Estimates for ideal, clean interfaces

{"compound": "Ti(0001) on Ta2C(01−12) (anti-CdI2 structure)", "method": "surrogate r2SCAN+rVV10", "remark": "this method has passed no lab check, and failed one on pairs that react", "work of separation [J/m²]": 4.39}
{"compound": "orthorhombic BaCO3 (100) covered by cubic InSb (111)A", "method": "surrogate r2SCAN+rVV10", "work of separation [J/m²]": 0.45}